The numbers that follow are not calculations or measurements: all are machine-learned estimates of what the specified method would give. Some random noise has been added.

[estimated r2SCAN] The segregation energy per dopant atom for the Rh (fcc)/Ge(001) heterointerface hosting Al occupying one Ge site (remark: an idealized interface) is -1.6 eV.
If you need the segregation energy (best interface site versus semiconductor bulk, negative values favour pile-up) for O at an interstitial site at the interface of SiGe(001) with an overlayer of alpha-FeSi2 (remark: an idealized interface), estimated r2SCAN gives about -1.0 eV.
System: a layer of Ti(0001) on a substrate of TeO2(101) (paratellurite structure) with 7.0 Mn atoms per square nanometre sandwiched between them (remark: this method failed a lab check: a work of adhesion's change between two substrates); functional: estimated r2SCAN+rVV10; work of separation: about 4.9 J/m².
The estimated HSE06 value of the neutral-state binding energy for one Br atom in place of a host O atom directly beside the S-on-O substitution in Hf0.5Zr0.5O2 in hafnia's polar orthorhombic form, with Hf and Zr in alternate (001) planes is -0.1 eV.
As for the Pb(001)/C40-type TaSi2(10-11) junction incorporating 2.7e14 atoms/cm² of N (remark: not checked against measurements), the relaxed adhesion energy (work per area to split the interface, minimized over which surface keeps the impurity) with estimated r2SCAN comes out at 1.0 J/m².
Note that the estimated HSE06 neutral-state binding energy for one Fe atom in an interstitial position and Al substituting for Si in adjacent positions in the SiGe (F-43m) lattice is 1.4 eV.
For W at an interstitial site immediately neighbouring one Co atom in an interstitial position in silicon (remark: all defects neutral), the estimated HSE06 pair binding energy is 1.7 eV.
The estimated HSE06 value of the pair binding energy (energy of the isolated neutral defects minus that of the neutral pair) for the 1NN complex of a single Zr interstitial with the Co interstitial in WSe2 (P63/mmc) is about 1.0 eV.
This section concerns an extra N atom between lattice sites adjacent to substitutional P in Ge (Fd-3m), whose binding energy (separated minus paired, all defects neutral) in estimated HSE06 is about 1.85 eV.
When silicon containing interstitial Pt attached to a dopant-vacancy complex of composition S4V (remark: all defects neutral) is treated with estimated HSE06, the stepwise interstitial binding energy is 1.1 eV.
Modelling one Li atom in an interstitial position at the junction of VPt2 and Si(110) (remark: an idealized interface) with estimated r2SCAN, one finds that the bulk-to-interface transfer energy (dopant energy at the best interface site minus that in the semiconductor) is -1.0 eV.
Using estimated HSE06, we find that the binding energy (energy released when two neutral defects form a neutral pair) for a defect pair in SiGe, ordered as zinc blende (the real alloy is random) with Co substituting for Si next to the V_Ge defect is about 1.8 eV.
Estimated r2SCAN+rVV10 | AgMg(110) on baddeleyite-type ZrO2(111) with 2.0 atoms of F per square nanometre where the two meet (remark: this method failed a lab check: a work of adhesion's change between two substrates) | relaxed separation work | about 1.2 J/m²
For the first-neighbour pair formed by Cr at an interstitial site and the Pt interstitial in AlN (P63mc), we find the estimated HSE06 pair binding energy (energy of the isolated neutral defects minus that of the neutral pair) to be 2.44 eV.
